Calculated results with some random noise added

monoclinic HfO2, indium–tin complex (In_Hf–Sn_Hf)
functional: approximate HSE06
E_bind (neutral defects, positive means attraction): -0.04 eV